Rough figures, taken from calculations and perturbed at random.

Within the approximate r2SCAN+rVV10 with HSE06 band edges approximation, the valence band step from SiH to ZrS3 for a bilayer with SiH on top of ZrS3 (remark: this method failed a lab check: barrier for holes) takes the value -0.97 eV.
The predicted conduction band step from Si to Si0.5Ge0.5 for the Si0.5Ge0.5/Si(110) heterointerface (remark: the alloy is an ordered stand-in), using approximate DFT (r2SCAN), is about 0.02 eV.
Using approximate DFT (r2SCAN), we find that the impurity energy at the interface relative to the Si interior for N_Si at the GaP/Si(001) heterointerface (1.69×10¹⁴ cm⁻²) (remark: another sort of site lies lower) is about -0.57 eV.
The approximate r2SCAN+rVV10 with HSE06 band edges prediction for the conduction band step from Bi2Se3O10 to CaF2 of a cubic CaF2 (111)/monoclinic Bi2Se3O10 (110) heterostructure is about 2.84 eV.
With the approximate r2SCAN+rVV10 with HSE06 band edges functional, the valence band step from BaGeF6 to AgAlS2 for a tetragonal AgAlS2 (110)/rhombohedral BaGeF6 (11-20) heterostructure works out to about 5.43 eV.
When diffusion of the Cu_{Zn}-V_{Zn} complex in zinc(II) sulfide (ZnS) (F-43m, zinc-blende, -3 charge state) (remark: The guest and the vacancy have formal charges of one sign, so they may repel, and be kept together only by the definition) is treated with approximate hybrid DFT (HSE06), the highest saddle-point energy for solute jumps is 1.27 eV.
System: 1L-MoSe2 contacted by Bi (0001); functional: approximate r2SCAN+rVV10; Wad (unrelaxed): about 0.18 J/m2.
The approximate HSE06 + SOC result for the change in electron Schottky barrier height of In for Si in plane 1 (site 2, with 1 Ti, 3 Ge and 1 Si as neighbours) at a contact of amorphous Ti0.33(Si,Ge)0.67 on Si0.5Ge0.5, sample 3 is about 0.22 eV.
The approximate DFT (r2SCAN) functional places the highest saddle-point energy for solute jumps for diffusion of the Ge_{Sn}-V_{Sn} complex in stannic oxide (SnO2) (P42/mnm, rutile, -4 charge state) (remark: r2SCAN's barrier changed by -0.31 eV from the smaller supercell to the larger, so it may not be converged in the cell's size) at about 2.85 eV.
Density functional theory with approximate hybrid DFT (HSE06) puts the binding energy of the complex (energy cost of separating the pair) for neutral pair from neutral constituents for S_{P}–Mg_{In} in indium(III) phosphide (InP) at about 1.9 eV.
Estimated energy of segregation to the interface from within In0.5Al0.5As for C substituting for As or P at the In0.5Al0.5As/InP(001) interface (1.43×10¹⁴ cm⁻²) (approximate hybrid DFT (HSE06)): about 0.19 eV.
For C on N's site next to P on Si's site in Si2N2O (Cmc21), we find the approximate DFT (r2SCAN) minimum energy found with respect to the nearest pair for charge 0 and defect–defect distance 3.47 Å to be 0.78 eV.
The value we adopt for the approximate hybrid DFT (HSE06) energy of partitioning from InP into In0.5Al0.5As of B substituting for Al or In at the In0.5Al0.5As/InP(001) interface (1.43×10¹⁴ cm⁻²) is about 0.01 eV.
Property: valence band step from GeH to BiTeBr; system: a bilayer with GeH on top of BiTeBr (remark: unreliable, as it has next to no gap; this method failed a lab check: barrier for holes); approximate r2SCAN+rVV10 with HSE06 band edges value: about -1.6 eV.
The approximate DFT (r2SCAN) prediction for the W_sep (unrelaxed) of Pb3W on amorphous Al2O3 (remark: a learned potential made the glass) is 0.3 J/m2.
The approximate DFT (r2SCAN) double donor level (2+/+) above Ev for Ga_{i}–Mn_{Ga} in gallium(III) nitride (GaN) (remark: Mn_Ga–Ga_i(+2) has rearranged away from the named sites; Mn_Ga–Ga_i(+1) has rearranged away from the named sites) is 1.70 eV.
